Estimates from a network trained on simulations for possibly hypothetical materials (not first-principles results).

Within ML-r2SCAN meta-GGA, Al<sub>4</sub>Au<sub>3</sub>CuBa<sub>2</sub> [P-4m2] is found to have a percentage of solar radiation absorbed by an opaque slab of 34.1 %.
PtNiSc<sub>2</sub> [Fm-3m] was studied in ML-r2SCAN meta-GGA, where its plasmonic FOM (−Re ε/Im ε) at 633 nm equals 0.38.
Au2Ga2Bi [I4/mmm] was studied in ML-r2SCAN meta-GGA, where its spectral width of the hyperbolic regime equals 0.000 eV.
Ru(0001) on W-ended W2B(001) (CuAl2 structure) was studied in ML-r2SCAN+rVV10 (remark: this method failed a lab check), where its equilibrium contact angle equals 29 deg.
Within ML-r2SCAN meta-GGA, Mo<sub>10</sub>Ge<sub>4</sub>N<sub>3</sub> [I4/mmm] is found to have a bulk resistivity times mean free path along the axis where the product is largest of 35.9 ×10⁻¹⁶ Ω m².
Within ML-r2SCAN meta-GGA, Mg<sub>3</sub>Sr<sub>4</sub>H<sub>14</sub> [P-62m] is found to have an effective mass of holes in the c direction of 0.74 m₀.
Within ML-r2SCAN meta-GGA, V<sub>2</sub>TiC<sub>3</sub> [Immm] is found to have a density ρ of 5.50 g/cm3.
Ni<sub>5</sub>HfSb<sub>2</sub> [Immm] was studied in ML-r2SCAN meta-GGA, where its reflectance at a wavelength of 450 nm equals 43.8 %.